Surrogate-model predictions

Task: estimate the ML-estimated HSE06 result for the first-neighbour pair formed by substitutional Sc on the Ga site and a single Mo atom replacing Ga in wurtzite GaN in P63mc.
Answer: binding energy in the neutral charge state 0.15 eV

Task: estimate the surrogate HSE06 result for a complex of W replacing a Zr atom and a N_i interstitial in monoclinic ZrO2 in P21/c (remark: shallow levels aren't counted).
Answer: (+4/+3) level measured from the valence band maximum 1.46 eV

Q: What does ML-predicted HSE06 give for a nearest-neighbor pair of a F_i interstitial and Mn substituting for Hf in m-HfO2 (remark: shallow levels aren't counted)?
A: The transition level above valence band (-1/-2) is 2.14 eV.

Q: What does estimated HSE06 give for a nearest-neighbor pair of Sr substituting for Si and C replacing an O atom in low quartz (SiO2) (remark: shallow levels aren't counted)?
A: The energy of the -3/-4 transition below the conduction band bottom is 0.98 eV.

Q: What does surrogate HSE06 give for F on Si's site next to Sb on Si's site in silicon?
A: The energy released by the reaction F_Si(+1) + Sb_Si(+1) → F_Si–Sb_Si(+2) is 0.72 eV.

Task: estimate the ML-estimated HSE06 result for a nearest-neighbor pair of a vacancy on the N site and La substituting for Si in β-Si3N4.
Answer: binding energy of the complex formed via La_Si(-1) + v_N(-1) → La_Si–v_N(-2) 1.78 eV

Q: What does surrogate r2SCAN give for W migration by the interstitial mechanism in SnO in P4/nmm (tetragonal, charge +3)?
A: The rate-limiting migration barrier is 1.26 eV.

Task: estimate the ML-predicted HSE06 result for As(i) with charge +3 in YF3 (orthorhombic).
Answer: migration energy 1.8 eV

Q: What does estimated HSE06 give for the 1NN complex of the Cr_i defect with the Cl_i defect in diamond-cubic Ge in Fd-3m?
A: The charge-neutral pair binding energy is 0.93 eV.

Q: What does ML-predicted HSE06 give for tantalum replacing an aluminum atom paired with substitutional zirconium on the aluminum sublattice in α-Al2O3?
A: The defect-pair binding energy for Ta_Al(-1) + Zr_Al(-1) → Ta_Al–Zr_Al(-2) is 2.07 eV.

Task: estimate the ML-estimated r2SCAN result for the Mo_Si-V_Si pair with charge -1 in 4H-SiC.
Answer: long-range migration barrier 4.05 eV

Task: estimate the surrogate HSE06 result for Cu on Ce's site next to Ta on Ce's site in cubic CeO2.
Answer: binding energy (positive if they attract) (Cu_Ce(0) + Ta_Ce(+1) → Cu_Ce–Ta_Ce(+1)) 0.62 eV

Task: estimate the estimated HSE06 result for the 1NN complex of the V_O defect with the Ta_Ga substitutional defect in monoclinic Ga2O3 (remark: shallow levels aren't counted).
Answer: ε(+1/0) above the valence band maximum 3.66 eV

Q: What does ML-HSE06 give for substitutional Be on the C site immediately neighbouring the F interstitial in diamond (remark: shallow levels aren't counted)?
A: The ε(0/-1) referenced to the valence band edge is 0.93 eV.

Task: estimate the estimated HSE06 result for a complex of a N_O substitution and strontium in place of one zirconium atom in zircon, ZrSiO4.
Answer: stabilization energy of the pair in N_O(0) + Sr_Zr(-2) → N_O–Sr_Zr(-2) 0.09 eV

Q: What does ML-HSE06 give for the first-neighbour pair formed by a single Na atom replacing Zn and substitutional Cu on the Zn site in zinc-blende ZnS?
A: The binding energy for Cu_Zn(+1) + Na_Zn(-1) → Cu_Zn–Na_Zn(0) is 0.6 eV.